Estimates for ideal, clean interfaces

According to estimated r2SCAN+rVV10, Fm-3m HoN(100) on P-421m BaS3(001) has a work of separation of 0.79 J/m². According to estimated r2SCAN+rVV10, a cubic ScAl3 (110)/rhombohedral Ba3As2O8 (0001) junction (remark: this method failed a lab check: work of separation) has a work of separation of 0.65 J/m². At the estimated r2SCAN+rVV10 level, a tetragonal Ag2BaGeS4 (001)/P-AuBr (001) junction shows a work of separation of 0.24 J/m². According to estimated r2SCAN+rVV10, Pm-3m SrTl(110) on Pm-3m ScAl3(110) has a work of separation of 1.8 J/m². According to estimated r2SCAN+rVV10, an orthorhombic Ag2SeO4 (011)/cubic Li2S (110) junction has a work of separation of 1.33 J/m². According to estimated r2SCAN+rVV10, a hexagonal Zn (0001)/tetragonal CuAl2 (110) junction has a work of separation of 1.57 J/m². According to estimated r2SCAN+rVV10, a rhombohedral NdAlO3 (10-11)/high-temperature BaSiO3 (001) junction has a work of separation of 1.2 J/m². At the estimated r2SCAN+rVV10 level, Al(001) on NiSi2(110) (fluorite structure) (remark: this method has passed no lab check, and failed one on pairs that react) shows a work of separation of 2.09 J/m². At the estimated r2SCAN+rVV10 level, a rhombohedral Pt3Te4 (0001)/cubic Rb2S (111) junction (remark: this method failed a lab check: work of separation) shows a work of separation of 0.27 J/m². At the estimated r2SCAN+rVV10 level, a tetragonal Mo2B (101)/cubic NbO (100) junction shows a work of separation of 4.3 J/m². At the estimated r2SCAN+rVV10 level, a monoclinic Cu6Sn5 (110)/cubic GaP (110) junction (remark: this method failed a lab check: work of separation) shows a work of separation of 1.16 J/m². According to estimated r2SCAN+rVV10, a B1 LaBi (100)/hexagonal CrSi2 (10-10) junction (remark: this method failed a lab check: work of separation) has a work of separation of 1.85 J/m². At the estimated r2SCAN+rVV10 level, a hexagonal CdS (10-10)/scheelite HfGeO4 (112) junction shows a work of separation of 0.57 J/m². According to estimated r2SCAN+rVV10, a tetragonal Mo2N (001)/trirutile MgSb2O6 (100) junction (remark: this method failed a lab check: work of separation) has a work of separation of 2.67 J/m². According to estimated r2SCAN+rVV10, Fd-3m Bi2Ru2O7(111) on P-3m1 CaMg2Bi2(0001) (remark: this method failed a lab check: work of separation) has a work of separation of 1.47 J/m². At the estimated r2SCAN+rVV10 level, a MgCu2-type HfMo2 (100)/pyroxene-type BiGaO3 (001) junction (remark: this method failed a lab check: work of separation) shows a work of separation of 3.24 J/m².